Predictions of a model fitted to DFT for real and hypothetical materials (not calculations)

Crystal	Symmetry	System	Method	Ionization potential (IP) [eV]
CaGeO3	C2/c	(10-1) surface, from the bulk band edges	ML-HSE06 hybrid DFT	8.45
orthorhombic CsGaCl4 (cesium gallium chloride)	Pnma, #62	(100)-oriented surface, from the bulk band edges	ML-r²SCAN+U+rVV10	7.51
orthorhombic Pb2GeO4	Fddd, #70	(111)-oriented surface, from the bulk band edges	ML-r2SCAN meta-GGA	5.02
orthorhombic BaThSe3 (barium thorium selenide)	Pnma, #62	(101)-oriented surface, from the bulk band edges	ML-r²SCAN+rVV10	5.79